These calculated values have been blurred a little, so none is exact

A pair made of strontium substituting for lanthanum and hafnium substituting for lanthanum (SrLa–HfLa) in hexagonal La2O3 was studied in approximate HSE06, where its pair binding energy (Fermi energy at the conduction band edge, > 0 is attractive) equals 0.2 eV.
Within approximate HSE06, a pair made of zinc substituting for aluminum and titanium substituting for aluminum (ZnAl–TiAl) in α-Al2O3 is found to have a pair binding energy ((Ti_Al-Zn_Al)× from Ti_Al• + Zn_Al′, > 0 is attractive) of 0.73 eV.
Within approximate HSE06, a pair made of zirconium substituting for gallium and carbon substituting for oxygen (ZrGa–CO) in β-Ga2O3 in C2/m is found to have a pair binding energy (neutral defects, > 0 is attractive) of 0.48 eV.
A pair made of magnesium substituting for silicon and germanium substituting for silicon (MgSi–GeSi) in low quartz (SiO2) was studied in approximate HSE06 (remark: the host may rearrange around Mg_Si(0)), where its pair binding energy (neutral defects, > 0 is attractive) equals 0.6 eV.
C on N's site next to interstitial H in h-BN in P63/mmc was studied in approximate HSE06 (remark: C_N–H_i(-2) is lower with its parts further apart), where its pair binding energy ((C_N-H_i)′′ from C_N′ + H_i′, > 0 is attractive) equals -0.81 eV.
A pair made of nitrogen substituting for oxygen and calcium substituting for hafnium (NO–CaHf) in monoclinic HfO2 was studied in approximate HSE06 (remark: the host may rearrange around Ca_Hf–N_O(+5); Ca_Hf–N_O(+5) may not be converged; the host may rearrange around Ca_Hf(0); N_O(+5) may not be converged), where its pair binding energy ((Ca_Hf-N_O)••••• from Ca_Hf× + N_O•••••, > 0 is attractive) equals 1.5 eV.
A pair made of titanium substituting for hafnium and fluorine substituting for oxygen (TiHf–FO) in zircon-type HfSiO4 was studied in approximate HSE06, where its pair binding energy ((F_O-Ti_Hf)× from F_O• + Ti_Hf′, > 0 is attractive) equals 0.38 eV.
A pair made of chromium at an interstitial site and aluminum on a lattice site (Cr_i–Al_Si) in diamond cubic Si in Fd-3m was studied in approximate HSE06, where its pair binding energy ((Al_Si-Cr_i)• from Al_Si′ + Cr_i• + h⁺, > 0 is attractive) equals 0.76 eV.